Surrogate-model predictions

formula; method; remark; work of separation [J/m²]
cubic AuZn(110)/orthorhombic Ru2Si(010) interface; estimated r2SCAN+rVV10; -; 3.11
orthorhombic LaInO3(100)/orthorhombic Sr2Nb2O7(010) interface; estimated r2SCAN+rVV10; -; 1.05
orthorhombic W2C(010)/Chevrel-phase Mo3Te4(10-11) interface; estimated r2SCAN+rVV10; -; 2.36
Sc(0001) on Ga2O3(11−20) (corundum structure); estimated r2SCAN+rVV10; this method failed a lab check: a work of adhesion's change between two substrates; 3.92
L12 ScRh3(100)/tetragonal TaP(103) interface; estimated r2SCAN+rVV10; -; 4.42
P-421c Pd4S(110) on P42/mnm SnO2(101); estimated r2SCAN+rVV10; this method failed a lab check: work of separation; 1.81
antifluorite Na2Te(111)/rhombohedral KErS2(10-14) interface; estimated r2SCAN+rVV10; -; 0.41
Nb(110)/N-ended TaN(0001) (tungsten carbide structure); estimated r2SCAN+rVV10; this method has passed no lab check, and failed one on pairs that react; 6.22
tetragonal V3B2(100)/cubic ScSb(100) interface; estimated r2SCAN+rVV10; -; 2.94
cubic NiMnSb(100)/rhombohedral Ni3Se2(10-11) interface; estimated r2SCAN+rVV10; -; 2.21
hexagonal Hf(10-10)/orthorhombic In4Se3(100) interface; estimated r2SCAN+rVV10; this method failed a lab check: work of separation; 2.7
TiSi2(010) [Cmcm]/cubic ZnSe(100) interface; estimated r2SCAN+rVV10; this method failed a lab check: work of separation; 1.42
Pm-3m VIr3(110) on I-42d CuGaS2(110); estimated r2SCAN+rVV10; this method failed a lab check: work of separation; 2.74
hcp Er(10-10)/NaTl-type LiGa(111) interface; estimated r2SCAN+rVV10; -; 1.8
I-42d ZnSnAs2(100) on Pnma CaZrO3(010); estimated r2SCAN+rVV10; -; 1.13
cubic CoSi2(110)/tetragonal CuGaS2(101) interface; estimated r2SCAN+rVV10; this method failed a lab check: work of separation; 1.41
hexagonal TiB2(10-12)/cubic TiRu(100) interface; estimated r2SCAN+rVV10; -; 5.41
Pm-3m Sc3InN(100) on Cmcm Pd3S(001); estimated r2SCAN+rVV10; -; 3.44
bcc W(110)/tetragonal BaO2(001) interface; estimated r2SCAN+rVV10; this method failed a lab check: work of separation; 4.4
hexagonal Pt2B(0001)/tetragonal Hf2Ge(101) interface; estimated r2SCAN+rVV10; -; 3.97
P6/mmm SrPd5(0001) on P42/mnm TaO2(110); estimated r2SCAN+rVV10; -; 1.92
I4mm Pb2ZrTiO6(110) [perovskite (100)] on F-43m BeTe(110); estimated r2SCAN+rVV10; -; 0.57
hexagonal AlB2(0001)/hexagonal LaGa2(0001) interface; estimated r2SCAN+rVV10; -; 3.22
zinc-blende AlSb(110)/rhombohedral B6As(10-11) interface; estimated r2SCAN+rVV10; -; 2
rhombohedral NaErS2(0001)/tetragonal AgLaOS(001) interface; estimated r2SCAN+rVV10; -; 1.16
Ti(0001)/C(0001) (graphite structure); estimated r2SCAN+rVV10; this method failed its lab check; 1.79
tetragonal Zr2Si(101)/antifluorite Na2Te(110) interface; estimated r2SCAN+rVV10; this method failed a lab check: work of separation; 0.88
tetragonal Nb5Si3(101)/orthorhombic Ta3N5(001) interface; estimated r2SCAN+rVV10; this method failed a lab check: work of separation; 3.35
Pm-3m MgAg(110) on 4H SiC(10-10); estimated r2SCAN+rVV10; this method failed a lab check: work of separation; 2.4
Pm-3m NdB6(111) on Pnma SrCaSi(100); estimated r2SCAN+rVV10; this method failed a lab check: work of separation; 0.98
hexagonal Ru(10-10)/tetragonal Ti2N(111) interface; estimated r2SCAN+rVV10; -; 5.49
rhombohedral RbSmO2(10-14)/orthorhombic YAlO3(001) interface; estimated r2SCAN+rVV10; -; 1